compound & symmetry & system & theory & remark & result \\
\hline
Ir(111) on LiYF4(101) (scheelite structure) & - & - & ML-r²SCAN+rVV10 with HSE06 band edges & - & electron barrier 5.00 eV \\
R-3c Ni3C(01-12) on Pnma SrHfO3(010) & - & - & ML-r²SCAN+rVV10 with HSE06 band edges & this method failed a lab check & electron barrier 2.49 eV \\
Ti$_{2}$VB$_{2}$ & R$\bar{3}$m, No. 166 & (11$\bar{2}$0) slab & an ML model of the study of adsorption in HSE06 (starting from r²SCAN's structures) & - & adsorption energy of H by HSE06 -1.28 eV \\
film of Bi$_{3}$Fe on a-HfO$_{2}$ & - & - & ML-r²SCAN & a learned potential made the glass & unrelaxed work of separation 0.19 J/m² \\
AlP$_{0.375}$As$_{0.625}$/CdSe$_{0.1875}$S$_{0.8125}$ on In$_{0.125}$Al$_{0.875}$As(001) & - & - & ML-HSE06+SOC & this method failed a lab check & electron barrier from the first layer into the second -0.68 eV \\
a-TaSiHfO$_{x}$ (Ta:Si:Hf = 61:27:12) & - & - & ML-r²SCAN & a learned potential made the glass & static dielectric constant 12.5 \\
Hf4In2GaGeC3 & I-42d & - & ML-r²SCAN & - & resistivity at 300 K 24.2 μΩ cm \\
a-Si-Al-Sc-Y-O-N (cation ratio Si:Al:Sc:Y = 44:27:23:6, N/(N+O) = 0.06) & - & - & ML-HSE & a learned potential made the glass & estimated gap with tail states 4.97 eV \\
ScMo3B4 & Amm2 & - & ML-r²SCAN & - & formation energy -0.61 eV/atom \\
LaScO$_{3}$ (001) [Pnma]/GeO$_{2}$ (100) [P4$_{2}$/mnm] junction & - & - & ML-r²SCAN+rVV10 with HSE06 band edges & - & valence offset (film less substrate) -0.11 eV \\
Cs$_{2}$Pb(SO$_{4}$)$_{2}$ & R$\bar{3}$m, No. 166 & - & ML-r²SCAN & - & mean linear thermal expansion at 300 K 22.8 ppm/K \\
CeO$_{2}$ (111) [Fm$\bar{3}$m]/GaP (110) [F$\bar{4}$3m] junction & - & - & ML-r²SCAN+rVV10 with HSE06 band edges & - & valence offset (film less substrate) -2.27 eV \\